ML estimates for known or invented materials

AgGd(CO3)2 [C2/c] by ML-r²SCAN+rVV10 → shear modulus 25 GPa
Co2Ge3S3 [No. 148], Hf_S defect by ML-r²SCAN with HSE06 band edges (remark: further charges may be stable) → transition level ε(0/-1) measured from the VBM 0.6 eV
AlSiO3 [I41/a], (100) surface by ML-DFT-r2SCAN → ionization potential (IP) 5.8 eV
Ba2PbO4(001) (I4/mmm) deposited on Ge(111) (Fd-3m) by ML-r²SCAN+rVV10 with HSE06 band edges → VBM of the film relative to the substrate -2.4 eV